Values estimated by a neural network for real and hypothetical materials

ML-r²SCAN+rVV10 predicts that non-crystalline Te₅₄S₃₃Ge₁₃ (remark: a learned potential made the glass) has a gravimetric density of 4.58 g/cm3.
ML-r²SCAN+rVV10 predicts that amorphous Y82Te9Ti9 oxide (remark: a learned potential made the glass) has a gravimetric density of 5.15 g/cm3.
ML-r²SCAN+rVV10 gives non-crystalline Zr₀.₄₈La₀.₂₈Al₀.₂₄O₀.₇N₀.₇ (remark: a learned potential made the glass) a gravimetric density of 5.32 g/cm3.
ML-r²SCAN+rVV10 predicts that amorphous Al41Hf25Zn25Ba9 oxide (remark: a learned potential made the glass) has a gravimetric density of 5.74 g/cm3.
ML-r²SCAN+rVV10 gives non-crystalline HfO₂-ZrO₂-SrO (molar ratio 70:20:10) (remark: a learned potential made the glass) a gravimetric density of 8.13 g/cm3.
ML-r²SCAN+rVV10 gives non-crystalline K₂O-SiO₂ (27.6 mol% SiO₂, balance K₂O) (remark: a learned potential made the glass) a gravimetric density of 3.03 g/cm3.
ML-r²SCAN+rVV10 gives non-crystalline S₅₈Ga₃₅Sb₇ (remark: a learned potential made the glass) a gravimetric density of 3.63 g/cm3.
ML-r²SCAN+rVV10 gives non-crystalline MgO-TiO₂-WO₃ (molar ratio 56:37:7) (remark: a learned potential made the glass) a gravimetric density of 3.94 g/cm3.
ML-r²SCAN+rVV10 gives non-crystalline Se₈₆La₁₄ (remark: a learned potential made the glass) a gravimetric density of 4.74 g/cm3.
ML-r²SCAN+rVV10 predicts that amorphous Hf63Nb19Zr11Y7 oxide (remark: a learned potential made the glass) has a gravimetric density of 7.80 g/cm3.
ML-r²SCAN+rVV10 gives amorphous Pd94Hf6 oxide (remark: a learned potential made the glass) a gravimetric density of 6.35 g/cm3.
ML-r²SCAN+rVV10 gives non-crystalline SiO₂-MgO (molar ratio 74:26) (remark: a learned potential made the glass) a gravimetric density of 2.45 g/cm3.
ML-r²SCAN+rVV10 predicts that non-crystalline Al₂O₃-La₂O₃-TiO₂ (molar ratio 29:23.7:47.3) (remark: a learned potential made the glass) has a gravimetric density of 4.57 g/cm3.
ML-r²SCAN+rVV10 gives amorphous Ti59Nb26Sr15 oxide (remark: a learned potential made the glass) a gravimetric density of 4.26 g/cm3.
ML-r²SCAN+rVV10 gives non-crystalline ZrO₂-HfO₂-SiO₂ (22 mol% HfO₂ and 21 mol% SiO₂, balance ZrO₂) (remark: a learned potential made the glass) a gravimetric density of 5.70 g/cm3.
ML-r2SCAN meta-GGA gives non-crystalline Zr₅₆N₃₃Ni₁₁ (remark: a learned potential made the glass) a gravimetric density of 6.68 g/cm3.